Likewise, Y4MgPt (F-43m) possesses an ML-estimated lattice parameter a of 13.1 Å.
Caption: Ca3Fe2(OH)12 unit cell. ML-estimated highest phonon frequency: 3143 cm^-1.
The ML-estimated total thermal conductivity shown by Zn3Ge2Te6 is 6.9 W/(m K).
# ML-estimated lattice constant of hexagonal Sr2Ni3As3Au (P6_3/mmc): 3.897 Å